Rough figures, taken from calculations and perturbed at random

silicon, interstitial H atom as a nearest neighbour of P at a site normally held by Si by approximate HSE06 => binding energy of the 0 complex 0.78 eV
alpha-Al2O3 (R-3c), C_Al-Y_Al complex by approximate HSE06 (remark: C_Al–Y_Al(-4) has rearranged away from the named sites; the host may rearrange around C_Al–Y_Al(-4); C_Al–Y_Al(-5) can rearrange into a lower defect; C_Al–Y_Al(-5) has rearranged away from the named sites; the host may rearrange around C_Al–Y_Al(-5); C_Al–Y_Al(-5) may not be converged) => depth of the -4/-5 level below the CBM 1.55 eV